Calculated results with some random noise added

## rhombohedral lanthanum aluminum oxide, Vac_O-Vac_La complex
approximate DFT-HSE06 results
binding energy (positive if they attract) (v_La(-2) + v_O(+2) → v_La–v_O(0)): 1.27 eV

## zincite (zinc(II) oxide), N_O-Ag_Zn complex
approximate DFT-HSE06 results
binding energy (positive if they attract) (Fermi level at mid-gap): 0.77 eV